Surrogate-model predictions

{"formula": "Th3N4 (0001) [R-3m] covered by Pt3Ge2 (101) [Pnma]", "xc": "ML-r2SCAN+rVV10", "remark": "this method failed a lab check: work of separation", "interface separation energy [J m-2]": 1.5}
{"formula": "P63mc MoN(10-10) on Fd-3m Ge(110)", "xc": "ML-r2SCAN+rVV10", "remark": "this method failed a lab check: work of separation", "interface separation energy [J m-2]": 2.33}
{"formula": "TlInSe2 (110) [I4/mcm] covered by PtIn2 (111) [Fm-3m]", "xc": "ML-r2SCAN+rVV10", "remark": "this method failed a lab check: work of separation", "interface separation energy [J m-2]": 0.86}
{"formula": "GaP (110) [F-43m] covered by LuRh2 (100) [Fd-3m]", "xc": "ML-r2SCAN+rVV10", "remark": "this method failed a lab check: work of separation", "interface separation energy [J m-2]": 2.59}
{"formula": "CoSi (100) [P213] covered by TiC (100) [Fm-3m]", "xc": "ML-r2SCAN+rVV10", "interface separation energy [J m-2]": 3.4}
{"formula": "LaLuO3 (001) [Pnma] covered by K2Te (110) [Fm-3m]", "xc": "ML-r2SCAN+rVV10", "interface separation energy [J m-2]": 0.83}
{"formula": "Sr3SnO (100) [Pm-3m] covered by Ru (10-10) [P63/mmc]", "xc": "ML-r2SCAN+rVV10", "interface separation energy [J m-2]": 2.44}
{"formula": "Ni3Si (100) [Pm-3m] covered by Cr3C2 (001) [Pnma]", "xc": "ML-r2SCAN+rVV10", "interface separation energy [J m-2]": 5.24}